# Learned estimates of DFT results for real and hypothetical materials (not simulated directly)

Task: estimate the ML-r2SCAN with HSE06 band edges result for Po vacancy in Pd2ScBPo4 in I-4 (in the growth that favours it most) (remark: further charges may be stable).
Answer: formation energy with Fermi level at valence band top (charge +1) 2.2 eV

Q: What does ML-r2SCAN+rVV10 with HSE06 band edges give for a hydrogen interstitial in Rb₂AgNbS₄ (rubidium silver niobium sulfide) in Fddd, orthorhombic (growth conditions giving the lowest defect formation energy) (remark: further charges may be stable)?
A: The formation energy with Fermi level at valence band top (charge +1) is 0.3 eV.

Task: estimate the ML-r2SCAN+rVV10 with HSE06 band edges result for an iodine dopant on a tellurium site in CsHg₂Te₃ (cesium mercury telluride) in Pmn2₁, orthorhombic (growth conditions giving the lowest defect formation energy) (remark: further charges may be stable).
Answer: formation energy with Fermi level at valence band top (charge +1) 0.2 eV

Task: estimate the ML-r2SCAN with HSE06 band edges result for a sulfur dopant on a fluorine site in fluorite calcium fluoride (growth conditions giving the lowest defect formation energy) (remark: further charges may be stable).
Answer: formation energy with Fermi level at valence band top (charge +1) 0.1 eV

Task: estimate the ML-r2SCAN+rVV10 with HSE06 band edges result for a native tellurium interstitial in ZnCa₅Te₆ (zinc calcium telluride) in C2/m, monoclinic (growth conditions giving the lowest defect formation energy) (remark: further charges may be stable).
Answer: formation energy with Fermi level at valence band top (charge +1) 1.5 eV

Task: estimate the ML-r2SCAN with HSE06 band edges result for S on As's site in Al5As3S3 in Pmm2 (in the growth that favours it most) (remark: further charges may be stable).
Answer: formation energy with Fermi level at valence band top (charge +1) -0.8 eV

Q: What does ML-r2SCAN+rVV10 with HSE06 band edges give for antisite selenium on the zinc sublattice in ZnCd₃Se₄ (zinc cadmium selenide) in Pnma, orthorhombic (growth conditions giving the lowest defect formation energy) (remark: further charges may be stable)?
A: The formation energy with Fermi level at valence band top (charge +1) is 0.9 eV.

Q: What does ML-r2SCAN with HSE06 band edges give for Mg on Ca's site in CaH2P2O7 in C2/c (in the growth that favours it most) (remark: further charges may be stable)?
A: The formation energy with Fermi level at valence band top (charge +1) is -1.1 eV.

Q: What does ML-r2SCAN+rVV10 with HSE06 band edges give for a vacancy on the selenium sublattice in Cd₂BeTe₂Se in Cmc2₁, orthorhombic (growth conditions giving the lowest defect formation energy) (remark: further charges may be stable)?
A: The formation energy with Fermi level at valence band top (charge +1) is 1.3 eV.

Task: estimate the ML-r2SCAN with HSE06 band edges result for a tin dopant on a bismuth site in Sr₂Bi₂O₂Se₃ in C2/m, monoclinic (growth conditions giving the lowest defect formation energy) (remark: further charges may be stable).
Answer: formation energy with Fermi level at valence band top (charge +1) 0.4 eV

Task: estimate the ML-r2SCAN with HSE06 band edges result for a nitrogen dopant on an oxygen site in strontium metasilicate in P1̄, triclinic (growth conditions giving the lowest defect formation energy) (remark: further charges may be stable).
Answer: formation energy with Fermi level at valence band top (charge +1) 1.2 eV

Task: estimate the ML-r2SCAN with HSE06 band edges result for antisite strontium on the calcium sublattice in SrCa₂TeO₆ in P2₁/c, monoclinic (growth conditions giving the lowest defect formation energy) (remark: further charges may be stable).
Answer: formation energy with Fermi level at valence band top (charge +1) -0.6 eV

Task: estimate the ML-r2SCAN with HSE06 band edges result for a native sulfur interstitial in Mg₄HgS₅ (magnesium mercury sulfide) in I4/m, tetragonal (growth conditions giving the lowest defect formation energy) (remark: further charges may be stable).
Answer: formation energy with Fermi level at valence band top (charge +1) 1.4 eV

Q: What does ML-r2SCAN+rVV10 with HSE06 band edges give for interstitial H in Ga2Si4O11 in P-1 (in the growth that favours it most) (remark: further charges may be stable)?
A: The formation energy with Fermi level at valence band top (charge +1) is -2.2 eV.

Q: What does ML-r2SCAN+rVV10 with HSE06 band edges give for an iodine dopant on a tellurium site in HgBeTe₂ (mercury beryllium telluride) in I4̄2d, tetragonal (growth conditions giving the lowest defect formation energy) (remark: further charges may be stable)?
A: The formation energy with Fermi level at valence band top (charge +1) is 0.1 eV.

Q: What does ML-r2SCAN+rVV10 with HSE06 band edges give for a vacancy on the tin sublattice in CaSnS₃ (calcium tin sulfide) in Cmcm, orthorhombic (growth conditions giving the lowest defect formation energy) (remark: further charges may be stable)?
A: The formation energy with Fermi level at valence band top (charge +1) is 1.7 eV.

Task: estimate the ML-r2SCAN+rVV10 with HSE06 band edges result for a hydrogen interstitial in Cd₂GeSiP₄ in I4̄, tetragonal (growth conditions giving the lowest defect formation energy) (remark: further charges may be stable).
Answer: formation energy with Fermi level at valence band top (charge +1) 0.5 eV

Task: estimate the ML-r2SCAN with HSE06 band edges result for a nitrogen dopant on an oxygen site in BaGa₂Ge₂O₈ in P2₁/c, monoclinic (growth conditions giving the lowest defect formation energy) (remark: further charges may be stable).
Answer: formation energy with Fermi level at valence band top (charge +1) 1.6 eV

Q: What does ML-r2SCAN with HSE06 band edges give for a germanium dopant on a gallium site in Mg₃GaN₃ (magnesium gallium nitride) in P6₃/mmc, hexagonal (growth conditions giving the lowest defect formation energy) (remark: further charges may be stable)?
A: The formation energy with Fermi level at valence band top (charge +1) is -1.1 eV.

Task: estimate the ML-r2SCAN with HSE06 band edges result for antisite silicon on the cadmium sublattice in Cd₂Si₂AsP₃ in C2, monoclinic (growth conditions giving the lowest defect formation energy) (remark: further charges may be stable).
Answer: formation energy with Fermi level at valence band top (charge +1) 0.8 eV

Q: What does ML-r2SCAN+rVV10 with HSE06 band edges give for a vacancy on the sulfur sublattice in Cd₃In₂Si₂P₄S₄ in P4̄, tetragonal (growth conditions giving the lowest defect formation energy) (remark: further charges may be stable)?
A: The formation energy with Fermi level at valence band top (charge +1) is 0.9 eV.

Task: estimate the ML-r2SCAN+rVV10 with HSE06 band edges result for an aluminum dopant on a hafnium site in hafnium diselenide in P6₃/mmc, hexagonal (growth conditions giving the lowest defect formation energy) (remark: further charges may be stable).
Answer: formation energy with Fermi level at valence band top (charge +1) 1.5 eV

Q: What does ML-r2SCAN with HSE06 band edges give for a hydrogen interstitial in BaBe₂Si₂O₇ in Pmn2₁, orthorhombic (growth conditions giving the lowest defect formation energy) (remark: further charges may be stable)?
A: The formation energy with Fermi level at valence band top (charge +1) is -2.1 eV.

Q: What does ML-r2SCAN with HSE06 band edges give for N on S's site in CaB4S7 in Pmn21 (in the growth that favours it most) (remark: further charges may be stable)?
A: The formation energy with Fermi level at valence band top (charge +1) is 2.3 eV.

Task: estimate the ML-r2SCAN with HSE06 band edges result for a cobalt dopant on an aluminum site in Al₄PbS₇ (aluminum lead sulfide) in Pc, monoclinic (growth conditions giving the lowest defect formation energy) (remark: further charges may be stable).
Answer: formation energy with Fermi level at valence band top (charge +1) 0.5 eV

Q: What does ML-r2SCAN+rVV10 with HSE06 band edges give for an iodine dopant on a tellurium site in Mg₃Te₂Se in Cc, monoclinic (growth conditions giving the lowest defect formation energy) (remark: further charges may be stable)?
A: The formation energy with Fermi level at valence band top (charge +1) is -1.7 eV.

Task: estimate the ML-r2SCAN+rVV10 with HSE06 band edges result for a fluorine dopant on a tellurium site in AgZn₂InTe₄ (silver zinc indium telluride) in I4̄2m, tetragonal (growth conditions giving the lowest defect formation energy) (remark: further charges may be stable).
Answer: formation energy with Fermi level at valence band top (charge +1) 1.1 eV

Q: What does ML-r2SCAN with HSE06 band edges give for C on O's site in BiOS in P21/m (in the growth that favours it most) (remark: further charges may be stable)?
A: The formation energy with Fermi level at valence band top (charge +1) is 4.7 eV.

Q: What does ML-r2SCAN+rVV10 with HSE06 band edges give for interstitial H in SnSe2 in P-3m1 (in the growth that favours it most) (remark: further charges may be stable)?
A: The formation energy with Fermi level at valence band top (charge +1) is 0.1 eV.

Q: What does ML-r2SCAN+rVV10 with HSE06 band edges give for Br on O's site in KAuO in Cmcm (in the growth that favours it most) (remark: further charges may be stable)?
A: The formation energy with Fermi level at valence band top (charge +1) is 1.9 eV.

Task: estimate the ML-r2SCAN with HSE06 band edges result for a native phosphorus interstitial in Ca₂ZnP₂ (calcium zinc phosphide) in P3m1, trigonal (growth conditions giving the lowest defect formation energy) (remark: further charges may be stable).
Answer: formation energy with Fermi level at valence band top (charge +1) 1.7 eV

Task: estimate the ML-r2SCAN+rVV10 with HSE06 band edges result for a native zirconium interstitial in zirconium molybdate in C2/m, monoclinic (growth conditions giving the lowest defect formation energy) (remark: further charges may be stable).
Answer: formation energy with Fermi level at valence band top (charge +1) 0.8 eV